Estimates, from a fitted model

Columns: ML-estimated modulus of rigidity [GPa]; ML-estimated highest phonon frequency ω_max [cm⁻¹]
AlCr2B: 130, 730
Ga₂(CoGe)₃: 70, 310
Ta2OsC: 150, 560
Sr₃Sc₂MoO₉: 79, 810
NaMgCl₃: 15, 330
CaNd₂Al₂O₇: 110, 750
Li₀.₂₅K₀.₇₅CoF₃: 34, 520
Na₃Si₂: 13, 410
Ba₅V₂InO₇: 42, 590
Ga₂(FeSi)₃: 100, 490
La₂ZnCu₉: 35, 230
Ba₂YMg₃O₇: 65, 630
Pb0.98Ba0.02F2: 23, 270
Mg2Al12Fe4Co9: 90, 420
Tl₀.₉₇Mg₀.₀₃: 5.6, 110
C0.97Cu0.06Ti0.94: 180, 670
Yb₀.₉₈Sc₀.₀₂: 10, 130
Li₃ScF₆: 34, 580
MgP2: 25, 480
Co₃Sc₂(SiO₄)₃: 77, 980
Nd₃TlV₃Ag₉: 29, 220
FeSc₂O₄: 62, 670
Ni2Ge: 49, 290
SrErV₂CoHO₉: 40, 1400
ZrCoGe: 90, 300
LiBiSe₂: 21, 220
SiGeMo (Cmcm): 160, 400
Ir0.56Rh0.44 (Fm-3m): 190, 220
CaHoMn: 19, 200
As₄Ti(SeO)₄ (C2/m): 20, 660